Learned estimates of DFT results for real and hypothetical materials (not calculations).

Compound	Space group	Method	Remark	Maximum zone-center phonon frequency (no LO-TO splitting) [cm⁻¹]
ordered GaSb<sub>0.75</sub>As<sub>0.25</sub>	No. 121	ML-r²SCANh	without LO-TO splitting	247
MgIn<sub>10</sub>Sn<sub>2</sub>Se<sub>13</sub>S<sub>7</sub>	No. 5	ML-r²SCAN+rVV10	without LO-TO splitting	358
Y<sub>4</sub>ScTe<sub>5</sub>	No. 87	ML-r²SCAN+rVV10	without LO-TO splitting	199
SrMn(SeO<sub>3</sub>)<sub>2</sub>	No. 14	ML-r²SCAN+U	without LO-TO splitting	838